Formula & Theory & Electron barrier height [eV] \\
\hline
Os(0001) on BaF2(111) (fluorite structure) & ML-r2SCAN+rVV10 with HSE06 band edges & 3.66 \\
TiN(001) on Bi$_2$O$_3$(010) (bismite type) & ML-r2SCAN+rVV10 with HSE06 band edges & 0.55 \\
Cu(001) on NaF(001) (rock salt type) & ML-r2SCAN+rVV10 with HSE06 band edges & 3.98 \\
TiN(001) on Si2N2O(010) (sinoite structure) & ML-r2SCAN+rVV10 with HSE06 band edges & 3.71 \\
Pd(001) on SrO-ended SrTiO3(001) (cubic perovskite structure) & ML-r2SCAN+rVV10 with HSE06 band edges & 1.50 \\
TiAl(101) on ZnAl$_2$O$_4$(001) (spinel type) & ML-r2SCAN+rVV10 with HSE06 band edges & 1.87 \\
Tl(0001) on KMgF$_3$(110) (cubic perovskite type) & ML-r2SCAN+rVV10 with HSE06 band edges & 2.87 \\
Pt$_3$Sn(111) on LaGaO$_3$(100) (orthorhombic perovskite type) & ML-r2SCAN+rVV10 with HSE06 band edges & 2.54 \\
Ta(110) on Li$_3$PO$_4$(110) (lithiophosphate type) & ML-r2SCAN+rVV10 with HSE06 band edges & 3.61 \\
Nb(110) on Ta$_2$O$_5$(100) (B-type pentoxide type) & ML-r2SCAN+rVV10 with HSE06 band edges & 0.85 \\
Ag(111) on Al$_2$SiO$_5$(001) (andalusite type) & ML-r2SCAN+rVV10 with HSE06 band edges & 3.62 \\
CuAu(101) on Sb$_2$O$_3$(100) (valentinite type) & ML-r2SCAN+rVV10 with HSE06 band edges & 1.29 \\